Compound  Symmetry  System  Functional  Remark  Result
Ge3Th  Cmcm, #63  -  ML-r2SCAN meta-GGA  -  shear modulus G 58 GPa
crystalline Ru3Sc on amorphous Al2O3  -  -  ML-r2SCAN meta-GGA  a learned potential made the glass  work of adhesion Wad for rigid separation 3.40 J/m2
amorphous Si-Mg-O (cation ratio Si:Mg = 97:3)  -  -  ML-r2SCAN+rVV10  a learned potential made the glass  Young modulus 70 GPa
InAlAs (In fraction 0.25)/In0.125Ga0.875As0.125Sb0.875, coherently strained to (110)-oriented InP  -  -  ML-HSE06 with spin–orbit coupling  this method failed a lab check  hole barrier from In0.25Al0.75As into In0.125Ga0.875As0.125Sb0.875 -1.19 eV
amorphous SiO2/HfO2 interface modified by an oxide layer of 75 at.% Ba and 25 at.% Tm on a cation basis  -  -  ML-r2SCAN meta-GGA  a learned potential made the glass; this method failed a lab check; the HfO2 is largely crystalline  gate threshold voltage shift -1.136 V
AlBeCaN4P  P2_1/c, #14  -  ML-r2SCAN meta-GGA  -  ΔHf -1.30 eV atom⁻¹
Fr2Te  Fm-3m  (110) surface  ML-r2SCAN+rVV10  -  ionisation energy 3.30 eV
O7Pr3Sb  P1, #1  -  ML-r2SCAN meta-GGA  -  electron effective mass 0.68 m_0
C2/c Bi2Ti4O11(201) on R-3m GeSb2Te4(0001)  -  -  ML-r2SCAN+rVV10 with HSE06 band edges  -  hole barrier from Bi2Ti4O11 into GeSb2Te4 -2.73 eV
C16H12CoAs2O6  P21/c  -  ML-r2SCAN+rVV10  -  electron effective mass 8.2 m_0
MgO10P2V2 (10-1)  P2_1/c, #14  -  ML-r2SCAN+U  -  specific surface energy 1.01 J/m2
Ba2In2O5  Pnma  -  ML-HSE06 hybrid DFT  -  predicted VBM–CBM gap 2.22 eV